Neither calculated nor measured, every value below is a machine-learned model's estimate of what the named method would find. Some random noise has been added.

ML-r2SCAN interface segregation energy (referenced to the dopant inside the semiconductor, negative if the best interface site attracts it) for Se occupying one Si site located at the Si(001)/PdGe (MnP type) boundary (remark: an idealized interface): -1.53 eV.
Entry for Nb(110)/Ta-ended TaN(0001) (tungsten carbide structure) with 3.1e14 Al atoms per square centimetre between film and substrate (remark: this method has passed no lab check, and failed one on pairs that react): ML-r2SCAN+rVV10 relaxed work of separation (impurity left on the energetically preferred surface) = 3.8 J/m².
For the Ca(001)/β-gallia-type Ga2O3(100) junction incorporating S impurities at 5.7e14 cm⁻² (remark: this method failed a lab check: a work of adhesion's change between two substrates), we find the ML-r2SCAN+rVV10 film-substrate work of separation (including relaxation, with the impurity remaining on the surface where it is more stable) to be 1.6 J/m2.
If ML-HSE06 is used for substitutional Mg on the Ge site and C substituting for Si in adjacent positions in the SiGe, ordered as zinc blende (the real alloy is random) lattice, the resulting complex binding energy (sum of the two neutral formation energies minus that of the neutral pair) is about 1.7 eV.
For a system consisting of the 1NN complex of one Nb atom in place of a host Si atom with a single Mn interstitial in 3C-SiC, the ML-HSE06 neutral binding energy (referenced to the two isolated neutral defects, positive if pairing is favoured) is 1.41 eV.
For the relaxed separation work (lower of the values for leaving the impurity on the film or on the substrate) for fluorite-type NiSi2(110) covered first with O at an areal density of 5.9 nm^-2 and then with Ga(010) (remark: this method has passed no lab check, and failed one on pairs that react), the ML-r2SCAN+rVV10 value is 1.3 J/m2.
The neutral-pair binding energy (positive when the pair is more stable than its separate neutral parts) obtained with ML-HSE06 for the nearest-neighbour pair of one Ga atom in place of a host W atom and a vacancy left by a missing Se atom in monolayer WSe2 is 1.48 eV.
With exchange and correlation described by ML-r2SCAN+rVV10, the relaxed adhesion energy (work per area to split the interface, minimized over which surface keeps the impurity) for the Ce(111)/PtCoO2(11-20) (delafossite structure) interface after the addition of an amount of C equivalent to 1.22 ML (remark: this method has passed no lab check, and failed one on pairs that react) is 2.13 J/m².
What does ML-HSE06 give for the pair binding energy of a defect pair in zinc-blende InP with F substituting for P next to the Co_i defect (remark: all defects neutral)? 1.8 eV.
The entry for interstitial S in the first coordination shell of F occupying one Si site in Si (Fd-3m) (remark: all defects neutral) records the ML-HSE06 pairwise binding energy as 3.89 eV.
If you need the pairing energy (isolated neutral defects minus neutral pair, positive if bound) for substitutional C on the O site immediately neighbouring interstitial vanadium in ZnO (P63mc), ML-HSE06 gives 4.5 eV.
Checked the ML-HSE06 binding energy for a pair of adjacent defects in SiGe, ordered as zinc blende (the real alloy is random) comprising In occupying one Ge site and an extra Au atom between lattice sites (remark: all defects neutral) and got 1.2 eV.
According to ML-r2SCAN, the best-site segregation energy (interface minus semiconductor interior) for a single Fe interstitial at the buried interface of LaGa2-covered Ge(001) (remark: an idealized interface) equals about -1.9 eV.
The predicted work of separation after relaxation for Ru(0001) deposited over S at a coverage of 1/2 ML on B-type pentoxide-type Nb2O5(111) (remark: not checked against measurements), using ML-r2SCAN, is about 0.3 J/m².
If ML-HSE06 is used for the Zn-on-Si substitution and an extra Fe atom between lattice sites side by side in SiGe (F-43m), the resulting binding energy (drop in energy from two distant neutral defects to one neutral pair) is 2.0 eV.
In the case of interstitial Mo and Zn at a site normally held by Ge on neighbouring sites in germanium, the binding energy (separated minus paired, all defects neutral) from ML-HSE06 is about 1.6 eV.
The short answer is that the ML-r2SCAN relaxed separation work for the interface between Nb(110) and Ti2N(111) (anti-rutile structure) containing 2.3 atoms/nm² of C (remark: not checked against measurements) is 3.53 J/m2.
